ML-DFT (r2SCAN) predicts that Cs2Rb2ZnP2 (R-3m) has a predicted bandgap of 1.05 eV. ML-hybrid DFT (HSE06) predicts that amorphous selenium-sulfur (9 at.% Se and 91 at.% S) (remark: a learned potential made the glass) has a predicted electronic gap not counting tail states of 3.25 eV. ML-r2SCAN+rVV10 with HSE06 band edges gives the MgSe2(100)/CaAgP(10-10) heterointerface a valence-band offset (film minus the substrate) of -1.56 eV. ML-r2SCAN+rVV10 gives amorphous Mg65La35 oxide (remark: a learned potential made the glass) a ρ of 4.59 g/cc. ML-r2SCAN with HSE06 band edges predicts that an antimony substitutional on germanium in CaGeO3 (Pnma) (at the chemical potential limit most favorable to the defect) (remark: further charges may be stable) has a defect formation enthalpy with the Fermi energy at midgap of -0.71 eV. ML-HSE06 + SOC gives ZnO/Mg0.25Hg0.75O on ZnO(0001) (remark: this method failed a lab check) a conduction-band offset (second layer minus the first layer) of -0.85 eV. ML-DFT (r2SCAN) gives NbFeB(210) surface (Pnma) a H adsorption energy (r2SCAN) of -1.02 eV. ML-DFT (r2SCAN) gives ZrTi2NbSb4 (P21) a predicted bandgap of 0.00 eV.